Machine-learning estimates, not calculations

β-gallium sesquioxide, Fe-Cu pair (Fe_Ga–Cu_i) by ML-predicted HSE06 -> Eb for Fe_Ga^{0} + Cu_i^{+} ⇌ (Fe_Ga-Cu_i)^{+} (energy released on pairing) 0.19 eV
monoclinic HfO2 (P21/c), Be on Hf's site next to Mo on Hf's site by ML-predicted HSE06 -> Eb for Fermi level at the host's own trapped hole's level (energy released on pairing) -0.23 eV
monoclinic ZrO2 (P21/c), C on O's site next to interstitial Be by estimated HSE06 -> Eb for Fermi level at the host's own trapped hole's level (energy released on pairing) -1.53 eV
hexagonal gallium mononitride, Ni-K pair (Ni_Ga–K_i) by ML-HSE06 -> Eb for Ni_Ga^{-} + K_i^{+} ⇌ (Ni_Ga-K_i)^{0} (energy released on pairing) 0.69 eV
diamond cubic Si (Fd-3m), Ru on Si's site next to interstitial vanadium (V, which isn't a vacancy) by ML-predicted HSE06 -> Eb for Ru_Si^{0} + vanadium_i^{0} ⇌ (Ru_Si-vanadium_i)^{0} (energy released on pairing) 1.42 eV
alpha-aluminum(III) oxide (R-3c), Nb-Zn pair (Nb_Al–Zn_Al) by ML-HSE06 -> Eb for Nb_Al^{0} + Zn_Al^{-} ⇌ (Nb_Al-Zn_Al)^{-} (energy released on pairing) 0.12 eV
boron nitride (BN) (F-43m), Br-Ga pair (Br_N–Ga_B) by ML-predicted HSE06 -> Eb for Br_N^{+} + Ga_B^{0} ⇌ (Br_N-Ga_B)^{+} (energy released on pairing) 1.25 eV
4H-carborundum (P6_3mc), Pt-vacancy pair (Pt_Si–V_Si) by ML-predicted HSE06 -> Eb for Pt_Si^{0} + V_Si^{0} ⇌ (Pt_Si-V_Si)^{0} (energy released on pairing) 1.04 eV
α-quartz silicon(IV) oxide, P-P pair (P_O–P_Si) by ML-predicted HSE06 -> Eb for P_O^{-} + P_Si^{-} ⇌ (P_O-P_Si)^{2-} (energy released on pairing) 0.76 eV
zinc-blende GaAs (F-43m), Al on Ga's site next to Te on As's site by ML-estimated HSE06 -> Eb for Fermi energy at the conduction band edge (energy released on pairing) -0.01 eV
wurtzite aluminium nitride (P6_3mc), Nb-Si pair (Nb_Al–Si_Al) by ML-predicted HSE06 -> Eb for Nb_Al^{+} + Si_Al^{+} ⇌ (Nb_Al-Si_Al)^{2+} (energy released on pairing) -0.39 eV
2H-tungsten(IV) selenide, Ge-Li pair (Ge_W–Li_W) by estimated HSE06 -> Eb for Fermi energy at the valence band edge (energy released on pairing) 0.62 eV
rhombohedral lanthanum aluminium oxide (R-3c), Re-Si pair (Re_Al–Si_Al) by ML-HSE06 -> Eb for Re_Al^{2+} + Si_Al^{+} ⇌ (Re_Al-Si_Al)^{3+} (energy released on pairing) -0.14 eV
wurtzite zinc monoxide, Ca-Cl pair (Ca_Zn–Cl_O) by surrogate HSE06 -> Eb for Fermi energy at mid-gap (energy released on pairing) -0.08 eV
2H-MoS2 (P63/mmc), Ga on S's site next to interstitial Mn by ML-predicted HSE06 -> Eb for Fermi energy at mid-gap (energy released on pairing) 1.49 eV